Surrogate-model predictions

Task: estimate the ML-estimated r²SCAN+rVV10 result for the diamond-type C(001)–Cd(0001) interface (remark: this method failed its lab check).
Answer: ideal work of separation (W_sep) 1.3 J m⁻²